Machine-learning estimates, not calculations

When Ba on Hf's site next to interstitial Ni in monoclinic HfO2 is calculated with estimated HSE06, the binding energy (positive if they attract) (between neutral defects) is 3.92 eV.